Rough figures, taken from calculations and perturbed at random.

For I4/mmm SrGa4(112) on C2/m Al2O3(100) (remark: this method failed a lab check: work of separation), the approximate r2SCAN+rVV10 interfacial work of separation is 0.1 J m⁻².
The approximate r2SCAN+rVV10 value of the work of adhesion for BL Au2Se3O10 is about 0.67 J m⁻².
Approximate r2SCAN+rVV10 puts the interfacial work of separation for a film of MoS2 (0001) [R3m] on K3P (0001) [P63/mmc] at about 0.05 J m⁻².
The interfacial work of separation for P21/c Ca3WO6(010) on F-43m SiGe(110), according to approximate r2SCAN+rVV10, is 1.7 J m⁻².
With the approximate r2SCAN+rVV10 functional, the interfacial work of separation for a film of CuS (0001) [P63/mmc] on AlInP2 (112) [P-4m2] [zincblende (110)] (remark: this method failed a lab check: work of separation) works out to about 0.3 J m⁻².
With exchange and correlation described by approximate r2SCAN+rVV10, the interfacial work of separation for a film of SrPd2 (110) [Fd-3m] on Sr2Ta2O7 (010) [Cmcm] (remark: this method failed a lab check: work of separation) is 1.27 J m⁻².
For P6/mmm YGa2(10-11) on F-43m CdTe(110) (remark: this method failed a lab check: work of separation), we find the approximate r2SCAN+rVV10 interfacial work of separation to be 1.12 J m⁻².
Q: What is the approximate r2SCAN+rVV10 interfacial work of separation for a film of HfO2 (110) [Fm-3m] on CdSe (110) [F-43m]? A: about 1.02 J m⁻².
Note on I4/mmm MoSi2(110) on Pnma Sb2S3(100) (remark: this method failed a lab check: work of separation): interfacial work of separation with approximate r2SCAN+rVV10 is about 0.9 J m⁻².
We report the approximate r2SCAN+rVV10 interfacial work of separation for C2/m CuAl(001) on P4/mmm MnPd(001) as about 3.91 J m⁻².
Density functional theory with approximate r2SCAN+rVV10 puts the interfacial work of separation for a film of VIr3 (100) [Pm-3m] on ZrSi2 (010) [Cmcm] at about 6.1 J m⁻².
